* MgGeF6 in R-3, no. 148: ML-HSE06 electronic contribution to the dielectric constant 1.97
* Mg2OTe in P4/nmm: ML-HSE06 electronic contribution to the dielectric constant 5.89
* RbThSe2F in P21/m: ML-HSE06 electronic contribution to the dielectric constant 3.97
* Ba2TiO4 in I4/mmm: ML-r2SCAN0 electronic contribution to the dielectric constant 4.24
* Hg2SnSiP4 in I-4, no. 82: ML-r2SCAN electronic contribution to the dielectric constant 13.0
* Ca9Mn8Fe7F55 in P-1: ML-HSE06 electronic contribution to the dielectric constant 2.33
* InTaS5 in P2_1/c, no. 14: ML-HSE06, on the structure from r2SCANh ion-clamped dielectric constant from the HSE06 hybrid functional 7.27
* Ba2Hf3Se7S in R3, no. 146: ML-r2SCAN electronic dielectric permittivity εel (r2SCAN meta-GGA) 8.3